ML estimates for possibly hypothetical materials (not simulated directly).

According to ML-DFT (r2SCAN), TiH2 on ZnO(000-1) has an interface energy E_int of -2.99 J/m².

At the ML-DFT (r2SCAN) level, an YIr2/ZnS(001) stack shows an interface energy E_int of -0.12 J/m².

At the ML-DFT (r2SCAN) level, a Gd3Si5/InAlP2(001) stack shows an interface energy E_int of -0.23 J/m².

According to ML-DFT (r2SCAN), ErSi on H-terminated diamond(111) has an interface energy E_int of 0.33 J/m².

According to ML-DFT (r2SCAN), a LaSi2/AlGaN2(10-10) stack has an interface energy E_int of 0.64 J/m².

According to ML-DFT (r2SCAN), a Sb/c-BN(001) stack has an interface energy E_int of 4.70 J/m².

According to ML-DFT (r2SCAN), MgEr on Si(110), with segregated P has an interface energy E_int of -0.93 J/m².

At the ML-DFT (r2SCAN) level, a TaC/AlGaAs2(110) stack shows an interface energy E_int of 1.28 J/m².